Approximate values from a learned model (not calculations):

When the interface between Pt3Tl and Al2O3 is calculated with ML-r2SCAN (remark: a learned potential made the glass), the work of separation with slabs frozen at the interface geometry is 0.67 J m⁻².
When Ba2HgBr6 (barium mercury bromide) [P21/c, No. 14] is calculated with ML-HSE06, the estimated band-gap energy is 3.37 eV.
When the (01-1) surface of YMoO4Br [P-1] is calculated with ML-r2SCAN, the surface energy σ is 0.43 J m⁻².
When BiVO4 (BVO) [P-3, No. 147] (T = 300 K) is calculated with ML-r2SCAN, the lattice thermal conductivity without isotope scattering is 1.35 W/m·K.